Formula	Symmetry	System	Theory	Remark	Transition level above valence band (0/-1) [eV]
V2Pt3Se8 (vanadium platinum selenide)	Pbam, #55	platinum monovacancy	ML-HSE06	further charges may be stable	0.6
SrAu2SnSe4	I222	Na on Sr's site	ML-HSE06	further charges may be stable	0.0
Sr2GeO4	I4/mmm, #139	germanium interstitial	ML-HSE06	further charges may be stable	3.8
NaNd(SO4)2	P-1, #2	sodium-on-neodymium antisite defect	ML-HSE06	further charges may be stable; 4f levels left out	1.0
Y3ScO6 (yttrium scandium oxide)	Cmc21, #36	nitrogen substitutional on oxygen	ML-r2SCAN with HSE06 band edges	further charges may be stable	2.0
ScVO4 (scandium vanadium oxide)	I41/amd, #141	zirconium substitutional on scandium	ML-r2SCAN with HSE06 band edges	further charges may be stable	4.4
Ca2Cu2HfS5 (calcium copper hafnium sulfide)	I41md, #109	calcium monovacancy	ML-r2SCAN with HSE06 band edges	further charges may be stable	0.0
Sc2Se3 (scandium selenide)	C2/m, #12	carbon substitutional on selenium	ML-r2SCAN with HSE06 band edges	further charges may be stable	0.3
Zr3GeO8	I-42m	Al on Zr's site	ML-HSE06	further charges may be stable	0.8
AgAuO2 (silver gold oxide)	P21/c, #14	chlorine substitutional on oxygen	ML-HSE06	further charges may be stable	1.5
LaOF	P4/nmm, #129	fluorine monovacancy	ML-HSE06	further charges may be stable	5.4
YTaO4 (yttrium tantalum oxide)	C2/c, #15	tungsten substitutional on tantalum	ML-r2SCAN with HSE06 band edges	further charges may be stable	4.6
ordered Mg0.25Hg0.5Zn0.25Te	I-42m, #121	lithium substitutional on mercury	ML-r2SCAN+rVV10 with HSE06 band edges	further charges may be stable	0.0
Ba4Sb2O	I4/mmm, #139	oxygen-on-antimony antisite defect	ML-r2SCAN+rVV10 with HSE06 band edges	further charges may be stable	1.3
half-Heusler YPtSb	-	tin substitutional on antimony	ML-HSE06	further charges may be stable	0.0
Bi2ZnZrO6 (bismuth zinc zirconium oxide)	R3, #146	gallium substitutional on zirconium	ML-HSE06	further charges may be stable	0.5
Ba3Ge6O12N2	P-1, #2	aluminum substitutional on germanium	ML-HSE06	further charges may be stable	1.2
NaLi3SiO4	I41/a	Al on Si's site	ML-HSE06	further charges may be stable	1.4
Li2Ge2S5	Pmma, #51	germanium monovacancy	ML-HSE06	further charges may be stable	2.0
In2Te3 (indium telluride)	I41md, #109	zinc substitutional on indium	ML-r2SCAN+rVV10 with HSE06 band edges	further charges may be stable	0.3
Ba3ZnPtO6	R-3c	Li on Zn's site	ML-HSE06	further charges may be stable	0.6
FeTe2 (iron telluride)	Pnnm, #58	bromine substitutional on tellurium	ML-HSE06	further charges may be stable	0.9
CuAu2F8 (copper gold fluoride)	P21/c, #14	gold-on-copper antisite defect	ML-r2SCAN with HSE06 band edges	further charges may be stable	3.0
ordered GeSe0.25S0.75	P-1, #2	carbon substitutional on sulfur	ML-HSE06	further charges may be stable	0.4
K4BaSb2	P-3m1	Sr on K's site	ML-HSE06	further charges may be stable	1.5
BaPbF6 (barium lead fluoride)	R-3m, #166	fluorine monovacancy	ML-r2SCAN with HSE06 band edges	further charges may be stable	3.9
CuGa3As2Te2	P-4m2, #115	nitrogen substitutional on arsenic	ML-DD-RSH-CAM	further charges may be stable	0.7
Ba4Nb2O9 (barium niobium oxide)	P63/m, #176	oxygen monovacancy	ML-HSE06	further charges may be stable	4.5
ferroelectric orthorhombic HfO2	-	cobalt substitutional on hafnium	ML-HSE06	further charges may be stable	0.9
NASICON-type NaHf2(AsO4)3	-	carbon substitutional on arsenic	ML-HSE06	further charges may be stable	1.5
Ca5ZnO6 (calcium zinc oxide)	C2/m, #12	lithium substitutional on calcium	ML-r2SCAN with HSE06 band edges	further charges may be stable	0.9